## Cl6GePbTl2 (C2/m)
ML-r2SCAN+rVV10 results
estimated band-gap energy: 2.06 eV

## AgBS6Te2Zn6 (Fmm2)
ML-r2SCAN meta-GGA results
estimated band-gap energy: 1.65 eV

## yttrium nitride (Y5N8) (C2/m)
ML-DFT (PBEsol) results
estimated band-gap energy: 0.00 eV

## ZrZnBi2 (Pnma)
ML-r2SCAN+rVV10 results
estimated band-gap energy: 0.00 eV